Every entry in this file is a machine-learned estimate of what the listed functional would return, not a calculated or measured result. Some random noise has been added.

The surrogate HSE06 data give the neutral complex binding energy for the first-neighbour pair formed by C occupying one As site and the Li_i defect in zinc-blende BAs as about 1.56 eV.
In surrogate HSE06, the pair binding strength (energy by which the neutral pair lies below its separate neutral constituents) associated with a defect pair in InGaAs2 (P-4m2) with Cr substituting for In next to a vacancy on the As sublattice is -0.14 eV.
Applied to a pair of adjacent defects in 3C-SiC comprising interstitial Cl and the S-on-C substitution, surrogate HSE06 gives the pair stabilization energy (energy saved by combining two neutral defects into a neutral complex) as 1.7 eV.
In the surrogate HSE06 description of the Au interstitial in the first coordination shell of Mg substituting for Ga in GaN, the neutral-pair binding energy is 1.7 eV.
The surrogate HSE06 data give the binding energy for a pair of adjacent defects in rock-salt MgO comprising a single vanadium interstitial and an extra Cu atom between lattice sites (remark: all defects neutral) as about 2.31 eV.
The surrogate HSE06 prediction for the neutral-pair binding energy of Fe occupying one Zn site paired with interstitial Pd at nearest-neighbour distance in ZnS is 1.46 eV.
Our surrogate HSE06 estimate of the pair binding energy (energy of the isolated neutral defects minus that of the neutral pair) for the S_O substitutional defect as a nearest neighbour of Al at an interstitial site in MgO is 0.6 eV.
System: a defect pair in zinc-blende CdTe with Ge occupying one Cd site next to substitutional F on the Te site; functional: surrogate HSE06; neutral-state binding energy: about 0.9 eV.
